# ML estimates for materials that may not exist (not calculations)

I-43d Sc₄C₃ (110) contacted by Pm-3m BaNbO₃ (110), fit 2 was studied in ML-r2SCAN+rVV10 with HSE06 band edges (remark: this method failed a lab check), where its Schottky barrier height for electrons equals 0.76 eV.